Approximate values from a learned model

With ML-r2SCAN+rVV10, we obtain for an Ir(100) contact to 1L-α-In2Se3 (octahedral In down) an unrelaxed separation energy per unit area of 3.5 J m⁻².